Estimated by a model fitted to DFT

At the ML-r2SCAN+rVV10 level, P6/mmm YCu5(0001) on Fd-3m C(100) (remark: this method failed a lab check: work of separation) shows a separation work of 3.48 J/m2. At the ML-r2SCAN+rVV10 level, C-type Gd₂O₃(110)/cubic SiGe(110) shows a separation work of 1.78 J/m2. At the ML-r2SCAN+rVV10 level, orthorhombic V₃B₄(001)/cubic LuRh₂(110) shows a separation work of 4.71 J/m2. According to ML-r2SCAN+rVV10, Pm-3m TmIn3(110) on I4/mcm Ta2Ni(211) has a separation work of 3.23 J/m2. According to ML-r2SCAN+rVV10, cubic MgPd(111)/rhombohedral RbHoS₂(0001) (remark: this method failed a lab check: work of separation) has a separation work of 0.43 J/m2. At the ML-r2SCAN+rVV10 level, Fd-3m ZnRh2O4(110) on Fd-3m ZnGa2O4(110) shows a separation work of 4.56 J/m2. According to ML-r2SCAN+rVV10, cubic La(111)/tetragonal TiSb₂(101) has a separation work of 2.29 J/m2. According to ML-r2SCAN+rVV10, Nb(110) on rutile-type GeO₂(101) (remark: this method failed a lab check: a work of adhesion's change between two substrates) has an ideal work of separation (W_sep) of 4.52 J/m2. At the ML-r2SCAN+rVV10 level, P63mc AlN(11-20) on Pnma Ca2SiO4(010) shows a separation work of 1.64 J/m2. At the ML-r2SCAN+rVV10 level, tetragonal WSi₂(110)/tetragonal NbRu(101) shows a separation work of 4.79 J/m2. According to ML-r2SCAN+rVV10, rhombohedral NaHoS₂(10-11)/rhombohedral RbYS₂(11-20) has a separation work of 0.78 J/m2. According to ML-r2SCAN+rVV10, hexagonal Pr(0001)/tetragonal CuInSe₂(101) (remark: this method failed a lab check: work of separation) has a separation work of 2.25 J/m2. At the ML-r2SCAN+rVV10 level, AlB2-type ThNi₂(10-10)/rhombohedral NaInS₂(10-11) (remark: this method failed a lab check: work of separation) shows a separation work of 1.87 J/m2. At the ML-r2SCAN+rVV10 level, cubic TiN(100)/cubic Cs₂GeF₆(110) (remark: this method failed a lab check: work of separation) shows a separation work of 0.57 J/m2. At the ML-r2SCAN+rVV10 level, Fd-3m LaNi2(100) on Fm-3m ScB12(110) shows a separation work of 3.76 J/m2. At the ML-r2SCAN+rVV10 level, trigonal IrGe₄(10-10)/orthorhombic LaAsTe(001) (remark: this method failed a lab check: work of separation) shows a separation work of 1.25 J/m2.